ML-r2SCAN meta-GGA gives the (110) surface of Cs2Zn3Te4 (Ibam) an ionization energy of 4.49 eV.

ML-r2SCAN+rVV10 gives the (100) facet of ordered Mg0.5Cd0.5O (I41/amd) an ionization energy of 4.79 eV.

ML-r2SCAN+rVV10 predicts that the (100) facet of Ag2GeSe2S (Cmc21) has an ionization energy of 5.62 eV.

ML-r2SCAN meta-GGA gives the (111) facet of NaVWO6 (P-1) an ionization energy of 7.73 eV.

ML-r2SCAN meta-GGA predicts that the (010) facet of Mg4Ga2N3I5 (Pmm2) has an ionization energy of 5.63 eV.

ML-r2SCAN meta-GGA gives the (100) facet of EuBaI4 (P2/m) an ionization energy of 4.13 eV.

ML-r2SCAN meta-GGA gives the (001) facet of Hf2ZrPt4Sb4 (I-42m) an ionization energy of 4.31 eV.

ML-r2SCAN meta-GGA predicts that the (22-1) facet of TiB4O2Sb4 (P-1) has an ionization energy of 4.67 eV.

ML-r2SCAN meta-GGA predicts that the (001) facet of NdWO4Cl (P4/nmm) (remark: 4f levels left out) has an ionization energy of 8.56 eV.

ML-r2SCAN meta-GGA gives the (012) surface of Bi3InS6 (P21/m) an ionization energy of 5.72 eV.

ML-r2SCAN+rVV10 gives the (010) facet of CaMgCdTe3 (Cc) an ionization energy of 5.81 eV.

ML-r2SCAN+rVV10 predicts that the (001) facet of GeSi2Se6 (Cmce) has an ionization energy of 5.96 eV.

ML-r2SCAN+U predicts that the (100) facet of CaGd2O4 (C2/m) has an ionization energy of 5.15 eV.

ML-r2SCAN meta-GGA gives the (010) facet of Ba2Mg2BeSnAs6 (P-1) an ionization energy of 3.89 eV.

ML-r2SCAN+rVV10 predicts that the (-111) facet of NiC2O2N2H6I2 (P-1) has an ionization energy of 5.75 eV.

ML-r2SCAN meta-GGA predicts that the (001) facet of CeY2Cu3Se6 (Pnma) has an ionization energy of 4.97 eV.